Surrogate-model predictions

When TiRe(110) covered by niobium ditelluride (20-1) is calculated with estimated r2SCAN+rVV10, the separation work is 2.16 J/m2.

When praseodymium dihydride (110) covered by Ti8Se3(001) is calculated with estimated r2SCAN+rVV10, the separation work is 1.73 J/m2.

When niobium phosphide (103) covered by cubic tantalum nitride (100) is calculated with estimated r2SCAN+rVV10, the separation work is 2.55 J/m2.

We ran estimated r2SCAN+rVV10 on Cmcm FeAl6(001) on Pnnm Bi2O2S(110) (remark: this method failed a lab check: work of separation) and found that its separation work is 1.93 J/m2.

When sodium phosphide (10-10) covered by silver(111) is calculated with estimated r2SCAN+rVV10 (remark: this method failed a lab check: work of separation), the separation work is 0.64 J/m2.

When P42/mnm IrO2(101) on P63/m Nb3Se4(11-20) is calculated with estimated r2SCAN+rVV10, the separation work is 1.49 J/m2.

We ran estimated r2SCAN+rVV10 on P-3m1 BaMg2P2(0001) on I-42d SiO2(101) and found that its separation work is 1.72 J/m2.

When LaPt2(111) covered by technetium(10-11) is calculated with estimated r2SCAN+rVV10, the separation work is 3.65 J/m2.

When P-3m1 Sb2Te(0001) on P63mc CdSe(0001)B is calculated with estimated r2SCAN+rVV10 (remark: this method failed a lab check: work of separation), the separation work is 0.41 J/m2.

We ran estimated r2SCAN+rVV10 on MgAl2C2(0001) covered by copper gallium oxide (11-20) and found that its separation work is 1.8 J/m2.

When lead(111) on top of Fe2P-structured palladium silicide (0001) is calculated with estimated r2SCAN+rVV10 (remark: this method has passed no lab check, and failed one on pairs that react), the ideal work of separation (W_sep) is 1.75 J/m2.

When gallium phosphide (111)A covered by Sc5Ge3(0001) is calculated with estimated r2SCAN+rVV10 (remark: this method failed a lab check: work of separation), the separation work is 2.5 J/m2.

We ran estimated r2SCAN+rVV10 on zinc fluoride (100) covered by Zr3Te(110) (remark: this method failed a lab check: work of separation) and found that its separation work is 2.86 J/m2.

We ran estimated r2SCAN+rVV10 on platinum disulfide (0001) covered by NbRu(101) (remark: this method failed a lab check: work of separation) and found that its separation work is 2.33 J/m2.

When zinc metagermanate (0001) covered by cadmium(0001) is calculated with estimated r2SCAN+rVV10 (remark: this method failed a lab check: work of separation), the separation work is 0.78 J/m2.

When Pbcn Mo2C(101) on P213 PdGa(111) is calculated with estimated r2SCAN+rVV10, the separation work is 3.56 J/m2.